Approximate values: calculated results with some random noise added.

Result for the Ge vacancy complexed with a Si substitutional on Ge in rutile GeO$_{2}$ (#136) (remark: Si_Ge–v_Ge can rearrange into a lower defect), approximate HSE06 level, metastable transition level below conduction band (-1/-2): 2.13 eV.
With the approximate HSE06 functional, the metastable transition level below conduction band (0/-1) for the Sr vacancy complexed with an Al substitutional on Ti in antiferrodistortive SrTiO$_{3}$ (remark: sensitive to the host's soft mode; the perfect host can distort, which the reference lacks; the host may rearrange around Al_Ti–v_Sr(0)) works out to about 2.34 eV.
We consider Al on Zn's site next to a vacancy of Se in zinc-blende ZnSe (F-43m) (remark: the host may rearrange around Al_Zn–v_Se(0)), for which the approximate HSE06 metastable transition level below conduction band (+1/0) is 0.42 eV.
The approximate HSE06 result for the metastable transition level below conduction band (0/-1) of a H interstitial complexed with a Be substitutional on B in c-BAs is about 0.08 eV.
System: a Zr substitutional on In complexed with a C substitutional on O in c-In$_{2}$O$_{3}$ (remark: C_O–Zr_In(+7) may not be converged); functional: approximate HSE06; metastable transition level below conduction band (+7/+6): about 1.6 eV.
Evaluating the metastable transition level below conduction band (+1/0) for an As substitutional on Ge complexed with an As substitutional on Ge in rutile GeO$_{2}$ (#136) with approximate HSE06 gives 0.8 eV.
Q: What is the approximate HSE06 metastable transition level below conduction band (-2/-3) for an Y substitutional on Hf complexed with a Sn substitutional on Hf in monoclinic HfO$_{2}$ (#14)? A: about 1.8 eV.
The approximate HSE06 functional places the metastable transition level below conduction band (+3/+2) for a Sc substitutional on Zr complexed with a Cl substitutional on O in monoclinic ZrO$_{2}$ at 4.87 eV.
The approximate HSE06 metastable transition level below conduction band (+1/0) for an oxygen divacancy in alpha-SnO (#129) is 0.92 eV.
The approximate HSE06 prediction for the metastable transition level below conduction band (-1/-2) of a titanium–oxygen divacancy in anatase TiO$_{2}$ (#141) is 2.21 eV.
Approximate HSE06 metastable transition level below conduction band (+3/+2) for a Ca substitutional on Al complexed with a C substitutional on N in wurtzite AlN: about 4.5 eV.
The table lists the approximate HSE06 metastable transition level below conduction band (0/-1) for an In substitutional on Hf complexed with an In substitutional on Hf in baddeleyite-type HfO$_{2}$ as 3.77 eV.
Method: approximate HSE06; property: metastable transition level below conduction band (+1/0); structure: a H interstitial complexed with a P substitutional on C in 4H-SiC; value: 2.76 eV.
At the approximate HSE06 level, the metastable transition level below conduction band (-1/-2) for a P-on-In antisite complexed with a P-on-In antisite in zincblende InP is about 0.71 eV.
